In place of calculations or measurements, all entries below give a machine-learned model's estimate of what the named method would yield. Some random noise has been added.

Within estimated HSE06, the incremental binding energy (separate cluster and interstitial minus the combined complex, all neutral) for interstitial N added to a single B2V defect in Ge comes to 3.33 eV.
As for a pair of adjacent defects in SiGe (F-43m) comprising a single F interstitial and H substituting for Ge, the binding energy (energy released when two neutral defects form a neutral pair) with estimated HSE06 comes out at about 2.57 eV.
For one S atom in an interstitial position and a single Ti interstitial in adjacent positions in the germanium lattice, the defect-pair binding energy (all species neutral, positive for attraction) expected from estimated HSE06 is 1.15 eV.
System: silicon with Cl occupying one Si site sitting right next to a substitutional W atom; functional: estimated HSE06; complex binding energy (sum of the two neutral formation energies minus that of the neutral pair): 2.6 eV.
System: vanadium substituting for Si as a nearest neighbour of Nb at an interstitial site in SiGe, ordered as zinc blende (the real alloy is random) (remark: all defects neutral); functional: estimated HSE06; binding energy: 1.9 eV.
The estimated HSE06 value of the binding energy (cost of moving the two defects far apart, all species neutral) for a defect pair in SiGe (F-43m) with As occupying one Si site next to N on the Ge sublattice is about 1.7 eV.
Note that the estimated HSE06 neutral-state binding energy for the nearest-neighbour configuration of Co occupying one Si site and Mn occupying one Si site in Si is about 1.3 eV.
Estimated HSE06 binding energy (cost of moving the two defects far apart, all species neutral) for a single Mn interstitial as a nearest neighbour of Mg on the Si sublattice in SiGe, ordered as zinc blende (the real alloy is random): 1.9 eV.
